crystal  symmetry  system  functional  remark  result
junction between potassium niobate and NaSb₀.₅Nb₀.₅O₃, (001) orientation, at the in-plane lattice constant of LaYO₃  -  -  an ML model of a dielectric-dependent hybrid with spin–orbit coupling  this method failed a lab check  hole barrier from the first layer into the second layer 0.46 eV
zinc germanium phosphide (100)/Cu₂CdSnTe₄(101) interface  -  -  ML-r2SCAN+rVV10 with HSE06 band edges  -  hole barrier from the film into the substrate -0.33 eV
(Mg,Sc)Ox-inserted amorphous SiO₂/HfO₂ (inserted cations: 50% Mg, 50% Sc)  -  -  ML-r2SCAN meta-GGA  a learned potential made the glass; this method failed a lab check; the HfO2 is largely crystalline  threshold-voltage change (ΔVTH) -0.256 V
RhSn2 on AlGaN2(10-10)  -  -  ML-r2SCAN with HSE06 band edges  this method failed a lab check  φBn 2.10 eV
amorphous MgAlHfZrOxNy (Mg:Al:Hf:Zr = 36:33:18:13, O:N = 90:10)  -  -  ML-r2SCAN with HSE06's shift  a learned potential made the glass; this method failed a lab check  estimated Tauc bandgap Eg 4.66 eV
I-42m Cu2CdSnS4(001) on I4/mmm La2O2Te(102)  -  -  ML-r2SCAN+rVV10  this method failed a lab check  ideal work of separation 0.74 J/m^2
Ga₃Ti₂V₃(0001)  P6₃/mcm  -  ML-r2SCAN meta-GGA  -  WF 3.71 eV
Ba₂ZrS₄(001) deposited on hafnium disulfide (0001)  -  -  ML-r2SCAN+rVV10  this method failed a lab check  ideal work of separation 0.36 J/m^2
LaGaO3/NaSbO3 on SrHfO3(001)  -  -  an ML model of a dielectric-dependent hybrid with spin–orbit coupling  this method failed a lab check  hole barrier from the first layer into the second layer 0.40 eV
Mg₂SiO₄(013)  Imm2  from the bulk band edges  ML-HSE06 hybrid DFT  -  IP 7.00 eV
Be2ZrO4  C2/c  -  ML-r2SCAN meta-GGA  -  estimated band gap 4.34 eV
junction between In₀.₃₁₂₅Ga₀.₆₈₇₅As₀.₇₅Sb₀.₂₅ and In₀.₈₁₂₅Ga₀.₁₈₇₅As₀.₈₁₂₅Sb₀.₁₈₇₅, (001) orientation, at the in-plane lattice constant of GaSb  -  -  ML-HSE06 with spin–orbit coupling  this method failed a lab check  hole barrier from the first layer into the second layer 0.18 eV
GaLi₃Te₃  Pnma  -  ML-r2SCAN meta-GGA  -  mh 0.83 m_e
AgFe₂NaK₄O₆  R3  -  ML-r2SCAN+U  -  estimated band gap 2.60 eV
Al₄Lu₄S₃O₉(11-20)  R32  from the bulk band edges  ML-r2SCAN+U  -  IP 5.36 eV
Fe₂Ga₄Ba₃F₂₄  C2  -  ML-r2SCAN+U+rVV10  -  modulus of rigidity 33.3 GPa
Ru₂Si/germanium(111) Schottky junction  -  -  ML-r2SCAN meta-GGA  -  specific interfacial energy 0.76 J/m^2
Sr₄BaO₅  P4/n  -  ML-HSEsol  -  ε∞ 3.42
Rh₅MgSc₂B₂  P-3m1  -  ML-PBEsol with spin–orbit coupling  -  room-temperature resistivity 18.0 uOhm cm
Au₅V  P-62m  -  ML-r2SCAN meta-GGA  -  heat of formation -0.04 eV per atom
junction between In₀.₂₅Al₀.₀₆₂₅Ga₀.₆₈₇₅N and In₀.₃₁₂₅Al₀.₃₁₂₅Ga₀.₃₇₅N, (0001) orientation, at the in-plane lattice constant of ZnO  -  -  ML-HSE06 with spin–orbit coupling  this method failed a lab check  hole barrier from the first layer into the second layer 0.09 eV
PtGe₅As₂(001)  P-1  -  ML-r2SCAN+rVV10  -  surface formation energy 1.04 J/m^2
amorphous Si₀.₇₅Zn₀.₁₁B₀.₀₇Al₀.₀₇O₁.₈₂  -  -  ML-r2SCAN with HSE06's shift  a learned potential made the glass; this method failed a lab check  estimated Tauc bandgap Eg 5.87 eV
Hg0.25Cd0.75Se/Al0.5Ga0.5As0.375Sb0.625 on AlSb(001)  -  -  ML-HSE06 with spin–orbit coupling  this method failed a lab check  hole barrier from the first layer into the second layer -0.92 eV